Predictions of a model fitted to DFT for real and hypothetical materials (not simulated directly)

BaGd2MgO5 (P4/mbm), (100) surface | ML-RPBE | DFT (RPBE) adsorption energy for N* 1.70 eV
Zr2VTe6 (C2/m), (100) surface | an ML model of the study of adsorption in HSE06 (starting from r2SCAN's structures) | Ead of O using HSE06 0.96 eV
monoclinic CoNbTe2(100) surface (P21/c) | ML-r2SCAN | ΔE_H* (r2SCAN) 0.41 eV
monoclinic PRh2Sr2(31-1) surface (C2/c) | ML-RPBE | DFT (RPBE) adsorption energy for N* -0.08 eV
monoclinic Mn2O7V2(001) surface (P21/c) | an ML model of the study of adsorption in HSE06 (starting from r2SCAN's structures) | Ead of H using HSE06 -0.48 eV
orthorhombic NTlZr2(010) surface (Cmcm) | ML-RPBE | DFT (RPBE) adsorption energy for O* -0.77 eV
tetragonal Co2Pd(114) surface (I4/mmm) | ML-r2SCAN | ΔE_H* (r2SCAN) -0.51 eV
trigonal Si7Ti10(0001) surface (P-31m) | ML-RPBE | DFT (RPBE) adsorption energy for H* -0.98 eV
orthorhombic Bi2Ir2Mg(001) surface (Fddd) | ML-RPBE | DFT (RPBE) adsorption energy for H* -0.38 eV
monoclinic Cu4MnPd3(021) surface (C2/m) | ML-BEEF-vdW, on RPBE's structures | H adsorption energy (BEEF-vdW) -0.26 eV
Sr2Y3Sn4 (P21/c), (11-1) surface | ML-RPBE | OH adsorption energy (RPBE) -2.19 eV
TmAl12 (P63/m), (0001) surface | an ML model of the study of adsorption in HSE06+D4 (starting from r2SCAN's structures) | N adsorption energy (HSE06+D4) -1.51 eV